ML-HSE06 with spin-orbit coupling where it matters, averaged at 300 K, over all directions gives BeGa<sub>2</sub>GeN<sub>4</sub> in I-4 a direction-averaged hole mass from HSE06 of 0.93 m_e. ML-r2SCAN+rVV10 predicts that GaO(TiH4N2)(TiH4PO3N2)(TiH5PO3N2)2(OH)2 in P1 has a modulus of elasticity in shear of 19.9 GPa. ML-hybrid DFT (HSE06) gives Cs2PaO4 in I4/mmm an estimated energy band gap of 0.00 eV. ML-DFT (r2SCAN) predicts that BaCdSb<sub>2</sub> (barium cadmium antimonide) in Pnma has a bulk resistivity at room temperature of 93 μΩ·cm. ML-DFT (r2SCAN) gives melt-quenched amorphous Sn<sub>23</sub>Se<sub>77</sub> (remark: a learned potential made the glass) a dielectric constant κ (static) of 12.2. ML-DFT (r2SCAN) gives CaLuMgTaO<sub>6</sub> in Pc a formation energy from the elements of -3.40 eV atom⁻¹. ML-r2SCAN+rVV10 predicts that intermetallic Ti<sub>6</sub>AgBi in Amm2 has a plasma energy ħω_p of 1.64 eV. ML-hybrid DFT (HSE06) predicts that Na<sub>2</sub>MgZrO<sub>4</sub> (sodium magnesium zirconium oxide) in P-3 has an estimated energy band gap of 5.77 eV.